{"formula": "Y3Si5/β-Ga2O3(100) stack", "xc": "ML-DFT (r2SCAN)", "interface energy [J/m²]": -3.40}
{"formula": "Y3Si5/c-BN(001) stack", "xc": "ML-DFT (r2SCAN)", "interface energy [J/m²]": 3.04}
{"formula": "VPd2 on N-terminated diamond(001)", "xc": "ML-DFT (r2SCAN)", "interface energy [J/m²]": 2.98}
{"formula": "ZrIr2/AlGaAs2(110) stack", "xc": "ML-DFT (r2SCAN)", "interface energy [J/m²]": 0.76}
{"formula": "CoSi2 on β-Ga2O3(010)", "xc": "ML-DFT (r2SCAN)", "interface energy [J/m²]": 1.38}
{"formula": "Ta5B6/InP(001) stack", "xc": "ML-DFT (r2SCAN)", "interface energy [J/m²]": 1.34}
{"formula": "VRh/InGaAs2(001) stack", "xc": "ML-DFT (r2SCAN)", "interface energy [J/m²]": 0.51}
{"formula": "Rh2Si/H-terminated diamond(111) stack", "xc": "ML-DFT (r2SCAN)", "interface energy [J/m²]": 0.65}
{"formula": "Ta3Au/Ge(001) stack", "xc": "ML-DFT (r2SCAN)", "interface energy [J/m²]": 0.81}
{"formula": "Ir/InGaAs2(110) stack", "xc": "ML-DFT (r2SCAN)", "interface energy [J/m²]": 0.99}
{"formula": "ZrNi2Ga/CdS(0001) stack", "xc": "ML-DFT (r2SCAN)", "interface energy [J/m²]": -0.76}
{"formula": "Cd/AlGaSb2(001) stack", "xc": "ML-DFT (r2SCAN)", "interface energy [J/m²]": 0.44}
{"formula": "Cu2Sb/AlGaAs2(110) stack", "xc": "ML-DFT (r2SCAN)", "interface energy [J/m²]": 0.76}
{"formula": "Ta2B/Si(001) stack", "xc": "ML-DFT (r2SCAN)", "interface energy [J/m²]": 1.21}
{"formula": "LaIr5/BeTe(001) stack", "xc": "ML-DFT (r2SCAN)", "interface energy [J/m²]": -0.49}
{"formula": "CoGa/ZnO(000-1) stack", "xc": "ML-DFT (r2SCAN)", "interface energy [J/m²]": 0.93}